Machine-learning estimates, not calculations

TiAl(101) on B-ended Mo2B(001) (CuAl2 structure) / ML-estimated r²SCAN+rVV10 (remark: this method has passed no lab check, and failed one on pairs that react) / W_sep 4.3 J/m^2
trigonal La2O3(0001) with a cubic ZrRu(100) overlayer / ML-estimated r²SCAN+rVV10 (remark: this method failed a lab check: work of separation) / W_sep 2 J/m^2
orthorhombic AlInN2(010) [wurtzite (10-10)] with a rhombohedral NiBr2(0001) overlayer / ML-estimated r²SCAN+rVV10 / W_sep 0.4 J/m^2
P-3m1 CaMg2As2(0001) on R-3m Cs2O(0001) / ML-estimated r²SCAN+rVV10 / W_sep 0.2 J/m^2